ML-r2SCAN meta-GGA gives Ir3Os/ZrO2 (remark: a learned potential made the glass) a rigid work of separation of 2.0 J/m^2.

ML-r2SCAN meta-GGA gives ZrN/Al2O3, with 7 O/nm² at the interface (remark: a learned potential made the glass) a rigid work of separation of 4.2 J/m^2.

ML-r2SCAN meta-GGA gives Mo3Ni/ZrO2 (remark: a learned potential made the glass) a rigid work of separation of 2.8 J/m^2.

ML-r2SCAN meta-GGA gives largely disordered Hf3Pt/ZrO2, with 2 O/nm² at the interface (remark: a learned potential made the glass) a rigid work of separation of 4.6 J/m^2.